Estimates for ideal, clean interfaces

Q: What does surrogate r2SCAN+rVV10 give for a Cu3AsS4 (010)/AgCu2PS4 (010) stack?
A: The work of separation is 0.7 J/m².

Task: estimate the surrogate r2SCAN+rVV10 result for Y (0001) deposited on rhombohedral MoB2-type MoB2 (01−12) (remark: this method has passed no lab check, and failed one on pairs that react).
Answer: work of separation 3.59 J/m²

Task: estimate the surrogate r2SCAN+rVV10 result for a Hf2Ge (211)/MgAu (110) stack.
Answer: work of separation 2.46 J/m²

Task: estimate the surrogate r2SCAN+rVV10 result for a rhombohedral Ga2O3 (01-12)/TlAgTe (100) stack.
Answer: work of separation 0.6 J/m²

Task: estimate the surrogate r2SCAN+rVV10 result for a Ti3O (0001)/BeO (0001)A stack (remark: this method failed a lab check: work of separation).
Answer: work of separation 3.59 J/m²

Q: What does surrogate r2SCAN+rVV10 give for a Si2N2O (100)/BaSiN2 (010) stack?
A: The work of separation is 1.13 J/m².

Q: What does surrogate r2SCAN+rVV10 give for a Ti3O (10-11)/Ni3Sn4 (100) stack?
A: The work of separation is 3.7 J/m².

Q: What does surrogate r2SCAN+rVV10 give for a Ni3Se2 (10-11)/DyCl3 (001) stack (remark: this method failed a lab check: work of separation)?
A: The work of separation is 0.38 J/m².

Q: What does surrogate r2SCAN+rVV10 give for a MoN (10-10)/Pb2OClF (010) stack (remark: this method failed a lab check: work of separation)?
A: The work of separation is 1.07 J/m².

Task: estimate the surrogate r2SCAN+rVV10 result for a SnO2 (100)/CaNb2O4 (011) stack.
Answer: work of separation 2.34 J/m²

Task: estimate the surrogate r2SCAN+rVV10 result for a TiAl (001)/Ta2C (01-11) stack.
Answer: work of separation 4.29 J/m²

Q: What does surrogate r2SCAN+rVV10 give for a TiSi (110)/HfGe2 (010) stack?
A: The work of separation is 2.53 J/m².

Q: What does surrogate r2SCAN+rVV10 give for a FePt (001)/Tc (10-10) stack?
A: The work of separation is 5.4 J/m².

Q: What does surrogate r2SCAN+rVV10 give for an AgBr (100)/CaS (100) stack?
A: The work of separation is 1 J/m².

Task: estimate the surrogate r2SCAN+rVV10 result for W(110) on WO3(010) (monoclinic tungsten trioxide structure) (remark: this method failed a lab check: a work of adhesion's change between two substrates).
Answer: work of separation 1.86 J/m²

Task: estimate the surrogate r2SCAN+rVV10 result for an Ir4Si5 (001)/PtCoO2 (01-12) stack.
Answer: work of separation 2.99 J/m²

Q: What does surrogate r2SCAN+rVV10 give for a hexagonal NbN (10-12)/ScGe (111) stack?
A: The work of separation is 2.93 J/m².

Task: estimate the surrogate r2SCAN+rVV10 result for Cmcm ZrSi(010) on Pm-3m RbAu(100) (remark: this method failed a lab check: work of separation).
Answer: work of separation 1.12 J/m²

Q: What does surrogate r2SCAN+rVV10 give for a NaNO3 (10-11)/CdP2 (110) stack?
A: The work of separation is 0.48 J/m².

Q: What does surrogate r2SCAN+rVV10 give for a V3Sn (110)/NaCl (110) stack (remark: this method failed a lab check: work of separation)?
A: The work of separation is 0.94 J/m².

Task: estimate the surrogate r2SCAN+rVV10 result for a TaNi3 (010)/MoP (10-11) stack.
Answer: work of separation 4.6 J/m²

Task: estimate the surrogate r2SCAN+rVV10 result for P63/mcm Zr5Si3(10-10) on P4/mbm Hf3Ge2(100).
Answer: work of separation 3.32 J/m²

Task: estimate the surrogate r2SCAN+rVV10 result for an In (110)/Ag2O (100) stack (remark: this method failed a lab check: work of separation).
Answer: work of separation 1.97 J/m²

Q: What does surrogate r2SCAN+rVV10 give for Al3Sc (111) deposited on matlockite-type LaOCl (001) (remark: this method failed a lab check: a work of adhesion's change between two substrates)?
A: The work of separation is 0.37 J/m².